amorphous Se60Ca34In6 oxide
functional: ML-r2SCAN+rVV10
remark: a learned potential made the glass
Young's modulus E: 44.1 GPa

GaLiGe in F-43m, $\mathrm{Ga_{Ge}}$ defect
functional: ML-DFT-HSE06
remark: further charges may be stable
transition level ε(0/1-) measured from the VBM: 0.00 eV